Surrogate-model predictions:

With ML-r2SCAN+rVV10, we obtain for an AlInN2(100) (Pmc21) [wurtzite (11-20)]/TiCoSb(110) (F-43m) stack, coincidence cell 2 (remark: this method failed a lab check) a work of separation of 2.26 J/m2. With ML-DFT-HSE06, we obtain for a S-site vacancy (VS) in Ga5Sb3S3 in Pmm2 (remark: further charges may be stable) a trap level Et − Ev (0/-1) of 0.80 eV. With ML-DFT-r2SCAN, we obtain for a (110) slab of Ba3InO in Pm-3m a vacuum work function of 2.09 eV. Calculations on the (001) surface of VSn2Ga in P4/mmm with ML-r2SCAN+rVV10 yield an E_surf of 0.69 J/m2. Calculations on a (101) slab of ruthenium diarsenide (RuAs2) in Pnnm with ML-r2SCAN+rVV10 yield an E_surf of 1.66 J/m2. Calculations on Sb-site Mg (MgSb) in diantimony tritelluride (Sb2Te3) in Pmma with ML-r2SCAN+rVV10 with HSE06 band edges (remark: further charges may be stable) yield a trap level Et − Ev (0/-1) of 0.00 eV. Calculations on the CuAu(101)–wurtzite-structured ZnO(11−20) interface with ML-r2SCAN+rVV10 (remark: this method failed a lab check) yield a work of separation of 1.24 J/m2. Calculations on glassy (Bi2O3)0.289(Lu2O3)0.256(HfO2)0.347(Al2O3)0.107 with ML-r2SCAN+rVV10 (remark: a learned potential made the glass) yield a Young's modulus of 86 GPa. With ML-DFT-r2SCAN, we obtain for the (31-1) surface of Pd3Se4 in C2/m an adsorption energy E_ads of H at the r2SCAN level of 0.00 eV. With ML-r2SCAN+rVV10, we obtain for C6H16Ag2Cl4Se2 in P21/c a valence-band hole effective mass of 4.2 m₀. Calculations on TiCo3 on a Si(111) substrate with ML-DFT-r2SCAN yield an interfacial energy σ of 0.10 J/m2. With ML-DFT-r2SCAN, we obtain for La4Sn5Si2 in Pmm2 a ΔEf of -0.70 eV atom⁻¹.